Approximate values from a learned model for materials that may not exist.

AgSi/a-ZrO2, with 7 O/nm² at the interface by ML-r²SCAN (remark: a learned potential made the glass; this method failed a lab check) => effective workfunction Φ_eff 4.29 eV
Y3Zr/a-HfO2 by ML-r²SCAN (remark: a learned potential made the glass; this method failed a lab check) => effective workfunction Φ_eff 3.31 eV
crystalline TiVN2/a-HfSiO4 by ML-r²SCAN (remark: a learned potential made the glass; this method failed a lab check) => effective workfunction Φ_eff 4.11 eV
crystalline W3Ni/a-Al2O3 by ML-r²SCAN (remark: a learned potential made the glass; this method failed a lab check) => effective workfunction Φ_eff 4.38 eV
largely disordered BeRh/a-Al2O3, with 2 O/nm² at the interface by ML-r²SCAN (remark: a learned potential made the glass; this method failed a lab check) => effective workfunction Φ_eff 4.56 eV
crystalline W3PtN4/a-HfSiO4, with 2 O/nm² at the interface by ML-r²SCAN (remark: a learned potential made the glass; this method failed a lab check) => effective workfunction Φ_eff 5.38 eV
Ta3Si on amorphous HfO2 with 2 O/nm² between them by ML-r²SCAN (remark: a learned potential made the glass; this method failed a lab check) => effective workfunction Φ_eff 3.94 eV
Ir3Hf/a-HfO2, with 2 O/nm² at the interface by ML-r²SCAN (remark: a learned potential made the glass; this method failed a lab check) => effective workfunction Φ_eff 4.50 eV